# A fitted model's guesses for materials that may not exist (not first-principles results)

When Mn3CoCu4Ni2Au2 (space group P4/mmm) is calculated with ML-r²SCAN, the plasma frequency is 5.31 eV.
When Ge₅Te₆ (space group R3̄m) is calculated with ML-r2SCAN+rVV10, the plasma frequency is 3.26 eV.
When Sr₄Ca₃AlNi₉Ir₆ (space group Cmmm) is calculated with ML-r²SCAN, the plasma frequency is 2.43 eV.
We ran ML-r2SCAN, from the Fermi surface on ScHfN₂ (space group R3̄m) and found that its mean plasma frequency is 6.80 eV.
When Zr₁₄Ga₇Si₁₄SnAu (space group C2/m) is calculated with ML-r²SCAN, the plasma frequency is 2.78 eV.
We ran ML-r²SCAN on V6MnGe2 (space group P-62m) and found that its plasma frequency is 1.98 eV.
When Mo₂SnP (space group Imm2) is calculated with ML-r²SCAN, the plasma frequency is 3.62 eV.
When Zn₁₂Sn₃Bi (space group Pmmm) is calculated with ML-r²SCAN, the plasma frequency is 7.54 eV.